monoclinic La3Mg4In2 (C2/m) was studied in ML-DFT-r2SCAN, where its width of the hyperbolic region equals 0.000 eV. Within ML-DFT-r2SCAN, hexagonal CoH (P6_3/mmc) is found to have a width of the hyperbolic region of 0.000 eV. Within ML-DFT-r2SCAN, tetragonal Sc2ZrTaOs4 (P4/mmm) is found to have a width of the hyperbolic region of 0.000 eV. Within ML-DFT-r2SCAN, orthorhombic RuPdSn2 (Pmc2_1) is found to have a width of the hyperbolic region of 0.000 eV. tetragonal Sr2ZnGa4Y3 (P-4m2) was studied in ML-DFT-r2SCAN, where its width of the hyperbolic region equals 0.000 eV. monoclinic Sr12O11 (P2/m) was studied in ML-DFT-r2SCAN, where its width of the hyperbolic region equals 0.020 eV. orthorhombic Sr3Pt2Ga9 (Immm) was studied in ML-DFT-r2SCAN, where its width of the hyperbolic region equals 0.000 eV. PbNiAgIr (P4/nmm) was studied in ML-DFT-r2SCAN, where its width of the hyperbolic region equals 0.000 eV. tetragonal SrAu4Mn3 (P4/mmm) was studied in ML-DFT-r2SCAN, where its width of the hyperbolic region equals 0.000 eV. hexagonal Y3PdAu3Ge2 (P-62m) was studied in ML-DFT-r2SCAN, where its width of the hyperbolic region equals 0.000 eV. Mg8O2Zn (Cm) was studied in ML-DFT-r2SCAN, where its width of the hyperbolic region equals 0.038 eV. Within ML-DFT-r2SCAN, orthorhombic Ca5ZrZn6 (Cmmm) is found to have a width of the hyperbolic region of 0.000 eV. Lu3Si4 (Cmcm) was studied in ML-DFT-r2SCAN, where its width of the hyperbolic region equals 0.000 eV. Ag3Pb2 (R-3m) was studied in ML-DFT-r2SCAN, where its width of the hyperbolic region equals 0.000 eV. Within ML-DFT-r2SCAN, rhombohedral Pd7PtAg4 (R-3c) is found to have a width of the hyperbolic region of 0.000 eV. Within ML-DFT-r2SCAN, tetragonal CaRhPtGe2 (P4/nmm) is found to have a width of the hyperbolic region of 0.000 eV. Within ML-DFT-r2SCAN, tetragonal RhPt6Au (P4/mmm) is found to have a width of the hyperbolic region of 0.000 eV. Within ML-r²SCAN+rVV10, Ag3Bi3TmSe8 (R-3m) is found to have a width of the hyperbolic region of 0.000 eV. YRu2Rh10 (P21/m) was studied in ML-DFT-r2SCAN, where its width of the hyperbolic region equals 0.000 eV. tetragonal CrPd5Cu4 (P4/mmm) was studied in ML-DFT-r2SCAN, where its width of the hyperbolic region equals 0.000 eV. tetragonal TiRuCuAu (P4mm) was studied in ML-DFT-r2SCAN, where its width of the hyperbolic region equals 0.000 eV. Within ML-DFT-r2SCAN, orthorhombic Hf2Zn3 (Fdd2) is found to have a width of the hyperbolic region of 0.000 eV. Within ML-DFT-r2SCAN, orthorhombic Pt2NbAl (Pmmn) is found to have a width of the hyperbolic region of 0.000 eV. Within ML-DFT-r2SCAN, monoclinic LiYBi (P2_1/m) is found to have a width of the hyperbolic region of 0.000 eV.